Learned estimates of DFT results

At the ML-DFT (r2SCAN) level, Co on Si(110) shows an interface energy of 0.60 J/m².
According to ML-DFT (r2SCAN), Hf2Ta4In7 (space group R-3m, #166) has an energy of formation of -0.06 eV per atom.